Compound; Symmetry; System; Theory; Remark; Result
CsBS₂(001) surface; Immm; -; ML-r2SCAN+rVV10; -; ionization potential 4.82 eV
LaAu₃Zn₅; P4/mmm; neutral Au-site vacancy, in the gold-rich limit; ML-r²SCAN; -; defect formation energy 1.25 eV
Li₂UO₂F₄; C2/m; -; ML-HSE; -; estimated E_gap 4.84 eV
MoSSe monolayer (Se side down)/ZrSiS; -; -; ML-r2SCAN+rVV10; -; unrelaxed work of separation W_sep 0.30 J/m²
Li4SnSSe3; Aea2; -; ML-HSEsol; -; estimated E_gap 3.02 eV
YRhZn; Pnma; -; ML-HSE; -; estimated E_gap 0.00 eV
CrY on amorphous HfO2; -; -; ML-r²SCAN; a learned potential made the glass; unrelaxed work of separation 3.62 J/m²
LiY3GeS7; P63; -; ML-HSE; -; electronic part of the relative permittivity (εel) 6.21
schafarzikite-type zinc antimonite(110) surface; -; from the bulk band edges; ML-HSE; -; ionization potential 7.41 eV
Cu3Sn; Pmmn; Cu and Sn on each other's sites, charge: 0; ML-r²SCAN; -; formation energy of a close antisite pair 1.08 eV
LiScTe2; I41/amd; (101) surface; ML-r2SCAN+rVV10; -; ionization potential 4.91 eV
niobium; Im-3m; dilute Ag dopant; ML-r²SCAN; -; dissolution energy from the elemental solute 0.70 eV